Rough figures, taken from calculations and perturbed at random

Compound & Case & Method & Complex binding energy (Sc$_\text{Hf}^{-1}$ + Ta$_\text{Hf}^{-1}$ → (Sc$_\text{Hf}$–Ta$_\text{Hf}$)$^{-2}$, positive if bound) [eV] \\
\hline
baddeleyite-type HfO$_{2}$ & Sc$_\text{Hf}$-Ta$_\text{Hf}$ & approximate DFT-HSE06 & -0.61 \\